Estimates only: a machine-learned model predicted what each named method would give, and no value below is a calculation or measurement. Some random noise has been added.

Applied to the Cr_i defect attached to the GeV complex in Si-I, ML-estimated HSE06 gives the sequential binding energy (energy with which the preformed neutral cluster holds one further neutral interstitial) as 3.2 eV.
System: Nb-ended NbB2 (0001) covered first with C at a dose of 1.1e15 cm^-2 and then with Au (111) (remark: not checked against measurements); functional: ML-estimated r2SCAN; relaxed work of adhesion: about 1.4 J/m2.
The interfacial dopant segregation energy for the N_Ge substitutional defect at the buried interface of CaSi-covered Ge (001) (remark: an idealized interface), according to ML-estimated r2SCAN, is -3.7 eV.
The ML-estimated r2SCAN functional places the best-site segregation energy for a single S interstitial at the junction of TaGe2 (CrSi2 type) and Si (001) (remark: an idealized interface) at -2.2 eV.
The entry for an interstitial Co atom at the junction of VGe2 and SiGe (001) (remark: an idealized interface) records the ML-estimated r2SCAN segregation energy (best interface site versus semiconductor bulk, negative values favour pile-up) as about -2.4 eV.
For CuPd (110) in contact with PdCoO2 (01-12) across an interface containing an amount of P equivalent to 0.38 ML (remark: this method has passed no lab check, and failed one on pairs that react), the interfacial work of separation (both surfaces relaxed, impurity retained by the one that binds it more strongly) at the ML-estimated r²SCAN+rVV10 level of theory is about 1.28 J/m2.
Method: ML-estimated HSE06; property: E_bind for neutral defects (energy cost of separating the pair); structure: a vacancy of O next to Pt on Ce's site in ceria (CeO2) (Fm-3m); value: 1.0 eV.
What does ML-estimated HSE06 give for the binding energy of the complex for neutral defects (isolated defects minus complex) of the $\mathrm{Au_{Ga}}$–$\mathrm{Cu_{Ga}}$ center in wurtzite gallium mononitride (P6$_{3}$mc, no. 186)? 1.18 eV.
As for a pair made of a substitutional vanadium impurity at the Ge site and a substitutional Fe impurity at the Si site in zincblende Si<sub>0.5</sub>Ge<sub>0.5</sub> (ordered alloy structure), the pair binding energy for neutral defects (isolated defects minus complex) with ML-estimated HSE06 comes out at 2.8 eV.
The ML-estimated r2SCAN segregation energy (energy change on moving the dopant from inside the semiconductor to its most stable interface site) for the Sb/Si (110) heterointerface hosting a single Cu interstitial (remark: an idealized interface) is -1.41 eV.
If ML-estimated HSE06 is used for a rhenium dopant on an aluminum site complexed with a hydrogen dopant on an oxygen site (Re$_{\mathrm{Al}}$–H$_{\mathrm{O}}$) in rhombohedral lanthanum aluminate (R$\bar{3}$c), the resulting binding energy (positive if they attract) (between neutral defects) is 0.76 eV.
If you need the interfacial segregation energy (energy at the preferred interface site, taking the semiconductor interior as zero) for Al on a host lattice site sitting between the Ca2N film and the Si (111) surface (remark: an idealized interface), ML-estimated r2SCAN gives about -0.89 eV.
Turning to the B_i defect bound to the Bi4V cluster in diamond cubic Si (Fd-3m), the ML-estimated HSE06 capture energy (drop in energy on adding one neutral interstitial to the neutral cluster) amounts to 2.27 eV.
In the case of the Al_i defect at the junction of amorphous Ta0.7La0.3O2.2 and Si (001) (remark: an idealized interface; a learned potential made the glass), the segregation energy per atom (most stable interface position minus a position inside the semiconductor) from ML-estimated r2SCAN is -3.0 eV.
According to ML-estimated r2SCAN, the relaxed work of separation for an interface holding O at a dose of 2.3e14 cm^-2 between W (110) and PtSi (111) (remark: not checked against measurements) equals 2.8 J/m2.
In this work, the minimum segregation energy (interface minus semiconductor interior, at the most favourable site) for As on the Ge sublattice at the interface that Ge (111) forms with Al (remark: an idealized interface) at the ML-estimated r2SCAN level is about -1.6 eV.
